compound	functional	interface energy [J/m²]
YSb on a Si(001) substrate, with W segregation	ML-r2SCAN meta-GGA	1.17
ScIn3 on a SiGe(001) substrate	ML-r2SCAN meta-GGA	0.58
PtAl2 on a Si(110) substrate	ML-r2SCAN meta-GGA	0.98
TiCu2Al on an AlSb(001) substrate	ML-r2SCAN meta-GGA	1.06
ReB2 on a Si(111) substrate, with C segregation	ML-r2SCAN meta-GGA	2.17
Pd2B on a Ga2AsSb(110) substrate	ML-r2SCAN meta-GGA	0.20
Ca5Si3 on an InAs(001) substrate	ML-r2SCAN meta-GGA	-0.94
Ti3Pd5 on an InP(001) substrate	ML-r2SCAN meta-GGA	-0.03
CuGa2 on a GaAs(001) substrate	ML-r2SCAN meta-GGA	0.75
RhGa on a CdTe(110) substrate	ML-r2SCAN meta-GGA	0.95
LaPd5 on a ZnO(000-1) substrate	ML-r2SCAN meta-GGA	-0.43
BaGe on 3C-SiC(110)	ML-r2SCAN meta-GGA	1.99